Machine-learning estimates, not calculations

Interstitial Bi diffusion in Y2O3 in Ia-3 (bixbyite, q=+3) was studied in ML-estimated hybrid DFT (HSE06), where its migration barrier equals 1.69 eV. Within ML-hybrid DFT (HSE06), the Cu-W pair (Cu_i–W_Hf) in monoclinic HfO2 is found to have a complex binding energy (positive if bound) for neutral pair from neutral constituents of 0.96 eV. The complex formed by the Ge vacancy and a vanadium atom occupying a Si lattice site in zinc-blende Si0.5Ge0.5 (long-range-ordered alloy) was studied in surrogate hybrid DFT (HSE06), where its complex binding energy (positive if bound) for (vanadium_Si–V_Ge)[3-] formed from vanadium_Si[-] + V_Ge[2-] equals 1.21 eV. The Na-B pair (Na_Ca–B_Ca) in α-CaF2 was studied in ML-predicted hybrid DFT (HSE06), where its complex binding energy (positive if bound) for Fermi energy at the conduction band edge equals -0.53 eV. The Sc-Mn pair (Sc_Hf–Mn_Zr) in ordered Hf0.5Zr0.5O2 in Pc (long-range-ordered alloy) was studied in estimated hybrid DFT (HSE06), where its complex binding energy (positive if bound) for (Mn_Zr–Sc_Hf)[2+] formed from Mn_Zr[2+] + Sc_Hf[0] equals 0.43 eV. Within surrogate hybrid DFT (HSE06), the O-Bi pair (O_i–Bi_C) in 4H-SiC in P63mc (remark: shallow levels aren't counted) is found to have a (-/+) CTL above the VBM of 1.78 eV. Interstitial W diffusion in Ga2O3 in C2/m (β-phase, q=+1) was studied in ML-DFT (r2SCAN), where its migration barrier equals 0.83 eV. Migration of the Se_N–V_N pair in Si2N2O in Cmc21 (orthorhombic, q=+2) was studied in ML-predicted DFT (r2SCAN), where its migration barrier equals 4.44 eV. Within estimated hybrid DFT (HSE06), Ca on Zn's site next to Re on Zn's site in zinc-blende ZnS in F-43m (remark: shallow levels aren't counted) is found to have a (0/+) CTL above the VBM of 2.39 eV. The H-Ti pair (H_i–Ti_Si) in zircon-type ZrSiO4 was studied in ML-estimated hybrid DFT (HSE06), where its complex binding energy (positive if bound) for neutral pair from neutral constituents equals 1.55 eV. The Co-C pair (Co_i–C_B) in BN in F-43m was studied in estimated hybrid DFT (HSE06) (remark: shallow levels aren't counted), where its (-/0) CTL below the CBM equals 0.48 eV. Within ML-estimated hybrid DFT (HSE06), Si on C's site next to interstitial Co in C in Fd-3m (remark: shallow levels aren't counted) is found to have a (0/+) CTL above the VBM of 3.83 eV. The Hf-Al pair (Hf_Sn–Al_Sn) in romarchite (SnO) was studied in ML-estimated hybrid DFT (HSE06), where its complex binding energy (positive if bound) for (Al_Sn–Hf_Sn)[0] formed from Al_Sn[0] + Hf_Sn[0] equals 0.04 eV. Within ML-hybrid DFT (HSE06), the Ca-C pair (Ca_Sn–C_O) in tetragonal rutile SnO2 is found to have a complex binding energy (positive if bound) for (C_O–Ca_Sn)[2+] formed from C_O[4+] + Ca_Sn[2-] of 4.31 eV. The Fe-Ca pair (Fe_Al–Ca_Al) in sapphire (Al2O3) was studied in estimated hybrid DFT (HSE06), where its complex binding energy (positive if bound) for (Ca_Al–Fe_Al)[0] formed from Ca_Al[-] + Fe_Al[+] equals 0.89 eV. Interstitial Zr diffusion in ZnO in P63mc (wurtzite, q=+2) was studied in ML-estimated hybrid DFT (HSE06), where its migration barrier equals 1.26 eV. N on O's site next to a vacancy of Cu in Cu2O in Pn-3m was studied in surrogate hybrid DFT (HSE06), where its complex binding energy (positive if bound) for (N_O–V_Cu)[2-] formed from N_O[-] + V_Cu[-] equals -0.88 eV. Within ML-estimated DFT (r2SCAN), interstitial Ru diffusion in Si in Fd-3m (diamond-cubic, q=+2) is found to have a migration barrier of 1.18 eV. The Na-C pair (Na_Si–C_O) in alpha-quartz SiO2 was studied in surrogate hybrid DFT (HSE06), where its complex binding energy (positive if bound) for (C_O–Na_Si)[-] formed from C_O[0] + Na_Si[-] equals 5.03 eV. Within estimated hybrid DFT (HSE06), the Sc-O pair (Sc_Zn–O_Se) in zinc-blende ZnSe is found to have a complex binding energy (positive if bound) for (O_Se–Sc_Zn)[+] formed from O_Se[0] + Sc_Zn[+] of 0.3 eV. Interstitial As diffusion in La2O3 in P-3m1 (hexagonal, q=+1) was studied in ML-estimated hybrid DFT (HSE06), where its migration barrier equals 0.97 eV. Interstitial Sr diffusion in ZnTe in F-43m (zinc-blende, q=+2) was studied in ML-predicted DFT (r2SCAN), where its migration barrier equals 1.23 eV. B on Mo's site next to interstitial H in 2H-MoS2 in P63/mmc was studied in ML-predicted hybrid DFT (HSE06) (remark: shallow levels aren't counted), where its (-/0) CTL above the VBM equals 0.15 eV. C on La's site next to Na on Al's site in rhombohedral LaAlO3 in R-3c was studied in estimated hybrid DFT (HSE06), where its complex binding energy (positive if bound) for (C_La–Na_Al)[4+] formed from C_La[2+] + Na_Al[2+] equals 1.17 eV.